Note: every value here is a machine-learned estimate of the named method's result; none was calculated or measured. Some random noise has been added.

The value we adopt for the ML-predicted r2SCAN bulk-to-interface transfer energy (dopant energy at the best interface site minus that in the semiconductor) of interstitial Li at the buried interface of Pt2Ga3-covered Si(111) (remark: an idealized interface) is -0.4 eV.
At the ML-predicted r2SCAN level, the interface segregation energy for the ErAs (rock salt)/Si(001) heterointerface hosting H at an interstitial site (remark: an idealized interface) is -1.8 eV.
Question: For one Na atom in an interstitial position at an interface site in the CoSi2/Si(111) stack (remark: an idealized interface), what is the segregation energy (final minus initial energy as the dopant leaves the semiconductor interior for the best interface site) in ML-predicted r2SCAN? Answer: about -1.0 eV.
Modelling the H_i defect at an interface site in the ZrGe2/Ge(001) stack (remark: an idealized interface) with ML-predicted r2SCAN, one finds that the dopant segregation energy (positive if the dopant prefers the semiconductor interior to every interface site) is -1.3 eV.
This section concerns interstitial Pd at the buried interface of amorphous Zr0.9Al0.1O1.95-covered Si(001) (remark: an idealized interface; a learned potential made the glass), whose dopant segregation energy (positive if the dopant prefers the semiconductor interior to every interface site) in ML-predicted r2SCAN is -0.5 eV.
The entry for amorphous Ca0.8Ge0.2O1.2 on SiGe(001) with one Sb atom in place of a host Si atom at the interface (remark: an idealized interface; a learned potential made the glass) records the ML-predicted r2SCAN segregation energy (energy change on moving the dopant from inside the semiconductor to its most stable interface site) as about 0.03 eV.
Density functional theory with ML-predicted r2SCAN puts the interfacial segregation energy for an extra Ru atom between lattice sites located at the Si(111)/Pd (fcc) boundary (remark: an idealized interface) at about -1.8 eV.
The value we adopt for the ML-predicted r2SCAN minimum segregation energy (interface minus semiconductor interior, at the most favourable site) of substitutional Zn on the Ge site located at the Ge(001)/Ca5Si3 boundary (remark: an idealized interface) is -0.9 eV.
In the ML-predicted r2SCAN description of a single Se atom replacing Si at the interface of Si(111) with an overlayer of Ta3Sn (remark: an idealized interface), the segregation energy (best interface site versus semiconductor bulk, negative values favour pile-up) is -1.8 eV.
Note that the ML-predicted r2SCAN interface segregation energy (lowest-energy interface site minus semiconductor bulk site) for the B_Si substitutional defect at the buried interface of ZrPt3 (relaxed from COD 1522858)-covered Si(111) (remark: an idealized interface) is -0.3 eV.
ML-predicted r2SCAN | an extra W atom between lattice sites at the boundary between Si(001) and a film of amorphous Al2O3 (remark: an idealized interface; a learned potential made the glass) | solute segregation energy (energy with the dopant at its preferred interface site less that with it in the semiconductor) | 0.2 eV
In the case of an extra Na atom between lattice sites in the interfacial region of Cu3Se2/Si(001) (remark: an idealized interface), the interfacial dopant segregation energy from ML-predicted r2SCAN is -2.80 eV.
For reference, the ML-predicted r2SCAN segregation energy (negative when the best interface site is more stable than a site inside the semiconductor) for an interstitial Nb atom at the Si(111) face beneath a layer of CrGe (remark: an idealized interface) is -1.7 eV.
